Surrogate-model predictions for possibly hypothetical materials (not calculations)

compound	functional	remark	predicted band gap including tail states [eV]
a-Ta0.56Si0.28La0.16O1.83N0.25	ML-DFT-r2SCAN	a learned potential made the glass	3.16